A fitted model's guesses for materials that may not exist:

ML-r²SCAN gives triclinic La4Hf2Zr5Sc3N4 (P1) an interband ε_2 at 1.25 eV of 29.7. ML-r²SCAN gives triclinic Be3In3Al4SnSbN12 (P1) a net magnetic moment μ of 0.000 μ_B/atom. ML-r²SCAN+rVV10 predicts that monoclinic La25Sn2Bi15As3Se9 (C2) has a spectral reflectance R(λ) at 633 nm of 34.6 %. ML-r²SCAN with HSE06 band edges predicts that a Ta2B contact on N-terminated diamond(001) (remark: this method failed a lab check) has a p-type barrier height of 2.05 eV. ML-HSE06 gives I11H10AuCl4N (P-1) a predicted E_g (with SOC) of 0.97 eV. ML-r²SCAN gives La2Tb6HfGa20 (P212121) a lowest plasmon energy ħω_pl of 14.1 eV. ML-r²SCAN+rVV10 gives cubic In2SiBr6 (Fm-3m) a net magnetic moment μ of 0.000 μ_B/atom. ML-r²SCAN+rVV10 shifted to the HSE06 gap predicts that CsLiYBr5 (C2/c) has a direct absorption onset at α = 1 μm⁻¹ of 5.35 eV. ML-r²SCAN predicts that Mn2Cu (I4/mmm) has a spectral width of the hyperbolic regime of 0.000 eV. ML-r²SCAN+rVV10 gives triclinic CHCsN4O (P-1) a maximum phonon gap width Δω_max of 1051 1/cm. ML-r²SCAN shifted to the HSE06 gap gives triclinic TbWS4Br (P-1) a direct absorption onset at α = 1 μm⁻¹ of 2.58 eV. ML-r²SCAN gives cubic Hf2Ti30Mn3Sn5 (Fm-3m) a DOS at E_F of 0.87 per eV per atom. ML-r²SCAN predicts that KNaAl2H8 (R-3m) has a density of states effective mass for electrons of 0.97 m_e. ML-r²SCAN with HSE06 band edges predicts that the hydrogen interstitial in tetragonal GeS2 (I-42d) (in the growth regime where the defect forms most readily) (remark: further charges may be stable) has a formation energy (charge -1, Fermi level at VBM) of 3.86 eV. ML-r²SCAN+rVV10 gives rhombohedral Pb4Se3 (R-3m) an interband ε_2 at 2 eV of 21.1. ML-r²SCAN predicts that rhombohedral Fe(ClO4)2 (R-3) has a magnetic polarization J of 0.302 T. ML-r²SCAN+rVV10 with HSE06 band edges gives the tetragonal InGaAs2(100) [zincblende (110)]/cubic NaBr(100) heterojunction, lattice match 2 a conduction band offset E_c(InGaAs2) − E_c(NaBr) of -2.38 eV. ML-r²SCAN shifted to the HSE06 gap with spin–orbit coupling predicts that tetragonal Rb2SrI2Br2 (I4/mmm) has a predicted energy difference ΔE (absorption onset minus band gap) of 0.097 eV. ML-r²SCAN+rVV10 gives tetragonal PaSb (P4mm) an unscreened free-carrier plasma energy ħω_p of 2.08 eV. ML-r²SCAN predicts that VCuGe2 (P4/nmm) has a vibrational Helmholtz energy A_vib at 50 K of 34.3 meV per atom. ML-r²SCAN+rVV10 gives orthorhombic RbGdZnSe3 (Cmcm) (300 K) a four-phonon share of heat-carrying phonon scattering in per cent of 13.8. ML-r²SCAN gives the (110) surface of Ca5Sb4P4 (C2/m) a predicted band gap at the surface of 0.57 eV. ML-r²SCAN+rVV10 predicts that amorphous Si43Ge14Te43 (remark: a learned potential made the glass) has an average coordination number of 3.1. ML-r²SCAN predicts that monoclinic Ca2Pd6P (C2/m) has a predicted E_g (with SOC) of 0.00 eV. ML-r²SCAN gives orthorhombic YHf2C2 (Fddd) a color coordinate L* of 67.4. ML-r²SCAN gives tetragonal Sc2IrAl (I4/mmm) an absorption cross section per unit volume of a small sphere in water from 700 to 1350 nm of 5.50 μm²/μm³. ML-r²SCAN+rVV10 predicts that Ca4I3Br5 (P3m1) has a ΔE_f with SOC of -2.14 eV per atom. ML-r²SCAN predicts that tetragonal Rb2Ge2O5 (I4_1) has a net magnetic moment μ of 0.000 μ_B/atom. ML-r²SCAN predicts that trigonal NaCaEuH6 (P3) has a conduction-band effective mass along c of 3.7 m_e. ML-r²SCAN+rVV10 predicts that monoclinic Sr2LaLi2Sb4 (C2/m) has a DOS at E_F of 0.193 per eV per atom. ML-r²SCAN gives KAu6Se4 (R-3m) an interband ε_2 at 1.25 eV of 2.96. ML-r²SCAN gives tetragonal VRhCu2 (I4/mmm) an interband ε_2 at 1 eV of 39.7.